ML estimates for possibly hypothetical materials.

We ran ML-r2SCAN on a learned potential's paths on gallium vacancy hopping in gallium monophosphide (F-43m) (ion charge: 3, path: the easiest) and found that its migration barrier is 2.02 eV.

We ran ML-r2SCAN on a learned potential's paths on oxygen vacancy hopping in double perovskite barium holmium niobate (ion charge: -2, path: the easiest) and found that its migration barrier is 0.76 eV.

When Pt_{i} diffusion in SeMgPt2 (Amm2) (path: the easiest) is calculated with ML-r2SCAN on a learned potential's paths, the migration barrier is 0.63 eV.

When yttrium vacancy hopping in yttrium orthotantalate (I4_1/a) (ion charge: 3, path: the easiest) is calculated with ML-HSE06 on a learned potential's paths, the migration barrier is 2.91 eV.

We ran ML-r2SCAN+U on a learned potential's paths on Ca_{i} diffusion in Hf2CoCa2O7 (Cmc2_1) (ion charge: 2, path: the easiest) and found that its migration barrier is 0.77 eV.

When lithium vacancy hopping in lithium tetrathiophosphate (Pmn2_1) (ion charge: 1, path: the easiest) is calculated with ML-r2SCAN on a learned potential's paths, the migration barrier is 0.45 eV.

We ran ML-r2SCAN on a learned potential's paths on Co_{i} diffusion in CsCl-type CoSc (path: the easiest) and found that its migration barrier is 0.44 eV.

When chromium vacancy hopping in CrMnCa2O6 (P-1) (ion charge: 2, path: the easiest) is calculated with ML-r2SCAN+U on a learned potential's paths, the migration barrier is 2.83 eV.